Estimated by a model fitted to DFT

Formula, Symmetry, System, Method, Remark, Result
alpha-Al2O3, "R-3c, rhombohedral", As_O-C_O, surrogate HSE06 hybrid DFT, shallow levels aren't counted, charge-state transition level (0/-) referenced to the VBM 4.17 eV
monoclinic HfO2, -, Mo_Hf-Y_Hf, surrogate HSE06 hybrid DFT, shallow levels aren't counted, charge-state transition level (-/2-) referenced to the VBM 4.82 eV
rhombohedral LaAlO3, "R-3c, rhombohedral", Na_La-v_Al, estimated HSE06 hybrid DFT, shallow levels aren't counted, charge-state transition level (-/2-) referenced to the VBM 1.07 eV
α-quartz SiO2, -, Lu_Si-P_Si, ML-estimated HSE06 hybrid DFT, -, Eb (energy released on pairing) for EF = Ev + Eg/2 1.57 eV
4H-SiC, P63mc, Cl on C's site next to interstitial Ni, ML-HSE06 hybrid DFT, shallow levels aren't counted, charge-state transition level (3+/2+) under the CBM 2.03 eV